Neural-network predictions for materials that may not exist (not simulated directly):

ML-r²SCAN+rVV10 with HSE06 band edges predicts that the As(0001)/monolayer GaTe contact (remark: this method failed a lab check) has an n-type SBH of 0.68 eV.

ML-r²SCAN+rVV10 gives Sn₂SiO₆ [P4₂22, No. 93] a modulus of elasticity in shear of 92 GPa.

ML-r²SCAN+rVV10 predicts that Pb2OI2 [C2/m] has a bulk modulus B_0 of 20.4 GPa.

ML-DFT-HSE06 gives Cd2MgO3 [P-3m1] an estimated band gap of 2.11 eV.

ML-DFT-r2SCAN gives Y₂ZrFeAgPt [Cmmm, No. 65] a plasma energy of 2.91 eV.

ML-DFT-r2SCAN predicts that Zr4IrAl [I422] has a plasma energy of 2.78 eV.

ML-r²SCAN+rVV10 predicts that the NiAl(110)/monolayer arsenene contact has a work of adhesion W_adh for rigid separation of 1.11 J/m².

ML-DFT-r2SCAN predicts that CrCo16Ni4Pt [P4/mmm] has a plasma energy of 4.83 eV.

ML-r²SCAN+rVV10 with HSE06 band edges gives Fm-3m KBr(100) on Fd-3m Ca2Ta2O7(100) a barrier height for holes going from the film to the substrate of -1.36 eV.

ML-DFT-r2SCAN gives the Ru-Pd-Ga compound Ru₄PdGa₅ [P4/mmm, No. 123] a modulus of elasticity in shear of 88 GPa.

ML-DFT-r2SCAN gives the Ba-Nb-V-Ag compound Ba₆Nb₇V₁₄Ag₃₆ [P6̄c2, No. 188] an E_form of 0.06 eV atom⁻¹.

ML-DFT-r2SCAN predicts that BaMo(PtO₄)₂ [P3̄m1, No. 164] has a modulus of elasticity in shear of 31.2 GPa.